At the ML-r2SCAN level, BiGaGe7O18 (space group P42nm) shows a shear modulus of 126 GPa.
According to ML-r2SCAN, Al12Zn4N3 (space group Im-3m) has a shear modulus of 53 GPa.